Task: estimate the ML-optB86b-vdW result for KHo(CO3)2 (C2/c).
Answer: heat of formation -2.27 eV atom⁻¹

Task: estimate the ML-DFT (r2SCAN) result for Ca3In3Ga8Si6Au3 (P3m1).
Answer: shear modulus of elasticity 36.0 GPa